README: all listed values are machine-learned estimates of what the stated method would give and should not be cited as calculations or measurements. Some random noise has been added.

This section concerns the Ta adatom adjacent to the Cl-on-S substitution in monolayer WS2, whose neutral complex binding energy in ML-estimated HSE06 is about 2.9 eV.
The ML-estimated HSE06 prediction for the association energy (energy released on pairing, with all species neutral) of the first-neighbour pair formed by substitutional As on the Si site and substitutional Be on the Si site in SiGe, ordered as zinc blende (the real alloy is random) is 1.63 eV.
For substitutional Pd with an extra Au atom between lattice sites as its nearest neighbour in germanium, the pair binding energy (neutral charge states, negative if unbound) at the ML-estimated HSE06 level of theory is 0.9 eV.
The table lists the ML-estimated r2SCAN dopant segregation energy for a single N atom replacing Si at the interface of ErSi on Si(110) (remark: an idealized interface) as -2.8 eV.
